MgCu2TeO6 [C2/c, #15]; ML-DFT-r2SCAN; F_vib including zero-point energy at 50 K: 69 meV atom⁻¹
PtBS2 [I212121, #24]; ML-DFT-r2SCAN; F_vib including zero-point energy at 50 K: 64 meV atom⁻¹
LaCo2AlO5 [P3c1]; ML-DFT-r2SCAN; F_vib including zero-point energy at 50 K: 63 meV atom⁻¹
mercury zinc selenide (Hg2ZnSe3) [Pnma, #62]; ML-r2SCAN+rVV10; F_vib including zero-point energy at 50 K: 19 meV atom⁻¹
sodium bisulphate (NaHSO4) [P21/c, #14]; ML-DFT-r2SCAN; F_vib including zero-point energy at 50 K: 120 meV atom⁻¹
cerium copper telluride (CeCuTe2) [P21/c, #14]; ML-r2SCAN+rVV10; F_vib including zero-point energy at 50 K: 18 meV atom⁻¹
La2KAs2O [C2/m, #12]; ML-DFT-r2SCAN; F_vib including zero-point energy at 50 K: 28 meV atom⁻¹
zinc osmium oxide (Zn3Os2O7) [Cmc21, #36]; ML-DFT-r2SCAN; F_vib including zero-point energy at 50 K: 61 meV atom⁻¹
intermetallic CaNiRhAl [P1, #1]; ML-DFT-r2SCAN; F_vib including zero-point energy at 50 K: 35 meV atom⁻¹
K4Mg2OsTaO6F6 [P3m1, #156]; ML-r2SCAN+rVV10; F_vib including zero-point energy at 50 K: 55 meV atom⁻¹
ZnPF5 [C2/c, #15]; ML-DFT-r2SCAN; F_vib including zero-point energy at 50 K: 57 meV atom⁻¹
BiNiSbO6 [P42nm, #102]; ML-r2SCAN+U; F_vib including zero-point energy at 50 K: 68 meV atom⁻¹